Output of a DFT surrogate.

formula, symmetry, case, functional, remark, result
MgAg/GaN(000-1) interface, -, -, ML-r2SCAN with HSE06 band edges, this method failed a lab check, n-type barrier height 0.83 eV
face-centered tetragonal In, -, dilute-limit Al incorporation, ML-r2SCAN, -, solution energy E_sol (elemental solute reference) 0.55 eV
ScMo(BO3)2, R-3, (21-31) surface, ML-r2SCAN, -, E_ads of NH3 (r2SCAN) -1.57 eV
Mg8Zn(100), I4/mmm, -, ML-r2SCAN, -, work function 3.62 eV
BaB2C2, I4/mcm, B on C's site, ML-r2SCAN with HSE06 band edges, further charges may be stable, (0/-) level relative to the valence band maximum 0.66 eV
BaTi4Ge12, Im-3, "V_Ba migration, path: the easiest", ML-r2SCAN on a learned potential's paths, -, E_mig 3.15 eV
La5Ag2As(100), Pbam, -, ML-r2SCAN+rVV10, -, work function 2.78 eV
Nb3MoIr4, Pmmm, "neutral vacancy on the Mo sublattice (V_Mo), Mo-rich", ML-r2SCAN, -, formation energy 2.23 eV
BaAgNiF6, C2, -, ML-r2SCAN+U, -, me* 13.5 mₑ
"non-crystalline tantalum titanium silicon lanthanum oxide (Ti/(Ta+Ti+Si+La) = 0.3, Si/(Ta+Ti+Si+La) = 0.22, La/(Ta+Ti+Si+La) = 0.05)", -, -, ML-r2SCAN, a learned potential made the glass, DC dielectric constant 16.0
NiPd2Te2, P21/m, (001) surface, ML-r2SCAN, -, surface formation energy 0.38 J/m²
Zr5CTe3, C2/m, -, ML-r2SCAN, -, electrical resistivity at 300 K 125 micro-ohm cm
LiHI2, P21/m, -, ML-r2SCANh, without LO-TO splitting, ω_max(Γ) 1311 cm^-1
Co2Al9(101) [P21/c]/BaMg2Sb2(0001) [P-3m1], -, -, ML-r2SCAN+rVV10, this method failed a lab check, work per unit area to separate the interface into two free surfaces 1.38 J/m²
K(110) on top of In2O3(0001) (corundum type), -, -, ML-r2SCAN+rVV10, this method failed a lab check, reversible work per unit area to separate the interface into two free surfaces 1.38 J/m²
a-B0.6Si0.4O1.03N0.44/GaN gate stack, -, -, ML-r2SCAN with hybrid band edges, a learned potential made the glass; this method failed a lab check, conduction-band offset ΔEc (B0.6Si0.4O1.03N0.44 relative to GaN) 4.08 eV
CdZnTe2, R3m, Cd-site Pd (Pd_Cd), ML-HSE06, further charges may be stable, (0/-) level relative to the valence band maximum 0.80 eV
B8H15C4N7O2, P21/m, -, ML-r2SCAN+rVV10, -, me* 3.2 mₑ
Ca2HfRuO6, Fm-3m, -, ML-r2SCAN, -, rigidity modulus 84 GPa
NaY6C2(0001), P-3m1, -, ML-RPBE, -, E_ads(O) from RPBE -3.08 eV
monolayer SnO on PdBi2, -, -, ML-r2SCAN+rVV10 with HSE06 band edges, this method failed a lab check, n-type barrier height 1.54 eV
C8H18N2S, P-1, vacancy on the H sublattice (V_H), ML-r2SCAN with HSE06 band edges, further charges may be stable, (+/0) level relative to the valence band maximum 1.07 eV
HfPo7O16, C2/c, -, ML-HSE06, -, predicted VBM–CBM gap 3.65 eV
Sr2In2O2Te3, C2/c, -, ML-HSE06, -, high-frequency dielectric constant ε∞ 6.52
Na6CaSc2B2F20, P4mm, -, ML-r2SCAN, -, me* 15.8 mₑ
Ti2WGa(212), P4/mmm, -, ML-r2SCAN, -, work function 4.03 eV
Na2FeAlSe4, I-42m, -, ML-r2SCAN, -, ion-clamped dielectric constant (r²SCAN) 6.07
Y3Ag2In4, C2/m, -, ML-r2SCAN, -, rigidity modulus 40.0 GPa
"non-crystalline SiAlTiON (31.3 at.% Si, 3.4 at.% Al, 3 at.% Ti, 39.2 at.% O and 23 at.% N)", -, -, ML-r2SCAN, a learned potential made the glass, predicted bandgap with tail states 2.08 eV
Ba3InSe4Br, I4/mcm, N on Se's site, ML-DD-RSH-CAM, further charges may be stable, (+/0) level relative to the valence band maximum 1.62 eV
SnO(MoO4), C2/c, -, ML-r2SCAN, -, static relative permittivity 10.6
"non-crystalline silicon lanthanum scandium oxide (La/(Si+La+Sc) = 0.2, Sc/(Si+La+Sc) = 0.07)", -, -, ML-r2SCAN, a learned potential made the glass, predicted bandgap with tail states 4.50 eV